In place of calculations or measurements, all entries below give a machine-learned model's estimate of what the named method would yield. Some random noise has been added.

With the ML-predicted HSE06 functional, the pair binding strength (energy by which the neutral pair lies below its separate neutral constituents) for a vacancy on the O sublattice directly beside C occupying one O site in litharge-type SnO works out to 1.61 eV.
The ML-predicted HSE06 data give the defect-defect binding energy for Fe at an interstitial site in the first coordination shell of the P_O substitutional defect in bixbyite In2O3 (remark: all defects neutral) as about 1.6 eV.
The ML-predicted HSE06 number for the pairwise binding energy of the Cl_i defect in the first coordination shell of one Pt atom in an interstitial position in cubic BN (remark: all defects neutral) is 4.95 eV.
According to ML-predicted HSE06, the defect-pair binding energy for the Te-on-F substitution immediately neighbouring the Zn interstitial in fluorite CaF2 (remark: all defects neutral) equals 5.60 eV.
ML-predicted HSE06 predicts the pair binding energy for AlN (P63mc) with the Se_N substitutional defect sitting right next to one Li atom in an interstitial position (remark: all defects neutral) to be 0.3 eV.
If you need the binding energy (neutral pair relative to its separate neutral parts, positive if bound) for F on the O sublattice directly beside the Fe_i defect in MgO (Fm-3m), ML-predicted HSE06 gives 1.0 eV.
